Estimates, from a fitted model

ML-estimated total thermal conductivity [W/(cm K)]
RbCo2I5 0.0076
Pr2Ni8Sb24P 0.097
La2Sm2Lu2Ti6S21 0.0072
terbium(III) selenide 0.0136
TmCd2Hg4SbPd 0.161
Nd0.75Tb0.25NiBi 0.0211
FeTa4Se8 0.0196
Sr2Tb2O5 0.0185
NaPb2Br5 0.00385
MgBi2S4 0.0101
ordered ZnSiSb1.5P0.5 0.062
SPtF 0.127
Ag3NbSc1.35Zn2.65 0.242
KMgGe 0.0214
Al5Y3S12 0.0265
YPdSn 0.156
orthorhombic Ba3Al2P4 [#62] 0.0149
MnPOs 0.099
Ru0.9Ir0.1Se2 0.071
Ca2Zr2IrO8 0.0263
Ba7Te3Br4O14 0.0149
Fe3SO6 0.0270
K0.99Na0.01LiTe 0.0169
KNbP 0.095
Al3.1In0.9Sb3As 0.056
triclinic scandium thiophosphate [#2] 0.0333
orthorhombic SrCdSnS4 [#40] 0.0104
Tb(NdSe2)3 0.0103
monoclinic CuNi2(AsO4)2 [#14] 0.0417
Zn0.94Sr0.06Te 0.0424
YPtP 0.134
Rb1.5Tl3.5Te3 0.0056